Estimated by a model fitted to DFT

- Cu(001) on Mo-ended Mo3Si(001) (A15 structure): estimated r2SCAN+rVV10 (remark: this method has passed no lab check, and failed one on pairs that react) work of separation 3.66 J/m²
- Ba3V2O8(01-12) on Sb2S3(100): estimated r2SCAN+rVV10 work of separation 0.41 J/m²
- Au(111)/BaO(110) stack: estimated r2SCAN+rVV10 (remark: this method failed a lab check: a work of adhesion's change between two substrates) work of separation 0.85 J/m²
- LaCd(110) on Sr2Ru3O10(10-1): estimated r2SCAN+rVV10 work of separation 4.75 J/m²
- SrAg5(10-10) on hexagonal NbN(10-10): estimated r2SCAN+rVV10 work of separation 1.93 J/m²
- Zr5Te4(100) on TaNi2(110): estimated r2SCAN+rVV10 work of separation 1.55 J/m²
- I-42d AgInSe2(101) on Pnma La2TiO5(001): estimated r2SCAN+rVV10 work of separation 0.87 J/m²
- AgMg(110)/HfC(110) stack: estimated r2SCAN+rVV10 (remark: this method has passed no lab check, and failed one on pairs that react) work of separation 2.77 J/m²
- TbHg(100) on NbBO4(110): estimated r2SCAN+rVV10 (remark: this method failed a lab check: work of separation) work of separation 2.68 J/m²
- Na3Sb(10-10) on TiO2(101) [P42/mnm]: estimated r2SCAN+rVV10 work of separation 0.82 J/m²
- Ti6O(10-10) on YCo5(10-10): estimated r2SCAN+rVV10 work of separation 5.16 J/m²
- PdCu3(100) on SrMg2N2(10-11): estimated r2SCAN+rVV10 (remark: this method failed a lab check: work of separation) work of separation 1.48 J/m²
- TaO2(101) on hexagonal GaN(11-20): estimated r2SCAN+rVV10 (remark: this method failed a lab check: work of separation) work of separation 2.53 J/m²
- Cu(100) on SnNb2O6(100): estimated r2SCAN+rVV10 (remark: this method failed a lab check: work of separation) work of separation 0.88 J/m²
- R-3m RbNdSe2(10-14) on F-43m YPtSb(110): estimated r2SCAN+rVV10 work of separation 0.75 J/m²
- Cu3Al(100) on cubic C(111): estimated r2SCAN+rVV10 (remark: this method failed a lab check: work of separation) work of separation 4.49 J/m²
- PtO2(110) on CdTe(100): estimated r2SCAN+rVV10 work of separation 1.62 J/m²
- YSb(100) on TiO(20-1): estimated r2SCAN+rVV10 work of separation 1.24 J/m²
- Ni(111) on MgAu(110): estimated r2SCAN+rVV10 work of separation 2.92 J/m²
- BiO2(100) on MgIn2S4(100): estimated r2SCAN+rVV10 work of separation 0.9 J/m²
- TiC(100) on SrMg(111): estimated r2SCAN+rVV10 work of separation 1.57 J/m²
- NdCd(110) on NdPt2(100): estimated r2SCAN+rVV10 work of separation 2.68 J/m²
- CoGa(110) on Ir(110): estimated r2SCAN+rVV10 work of separation 4.86 J/m²
- ScNi2(110) on TiGe2(111): estimated r2SCAN+rVV10 work of separation 3.5 J/m²
- PtCoO2(0001) on HfSi(210): estimated r2SCAN+rVV10 work of separation 5.94 J/m²
- RhSi(110) on NiSb2(101): estimated r2SCAN+rVV10 work of separation 1.72 J/m²
- Fm-3m VN(100) on I4/mmm Pt2Si(112): estimated r2SCAN+rVV10 work of separation 1.61 J/m²
- Fm-3m Pb(100) on Pm-3m SrZrO3(110): estimated r2SCAN+rVV10 (remark: this method failed a lab check: work of separation) work of separation 0.51 J/m²
- I4/mcm Mo5Si3(110) on P-4m2 Ga2AsP(112) [zincblende (110)]: estimated r2SCAN+rVV10 (remark: this method failed a lab check: work of separation) work of separation 2.31 J/m²
- P63/mmc Cr2AlC(0001) on P6222 NbSi2(0001): estimated r2SCAN+rVV10 work of separation 5.51 J/m²
- Pb(001)/VSi2(0001) stack: estimated r2SCAN+rVV10 (remark: this method has passed no lab check, and failed one on pairs that react) work of separation 1.38 J/m²
- TiRe(110) on monoclinic Ga2O3(100): estimated r2SCAN+rVV10 (remark: this method failed a lab check: work of separation) work of separation 1.56 J/m²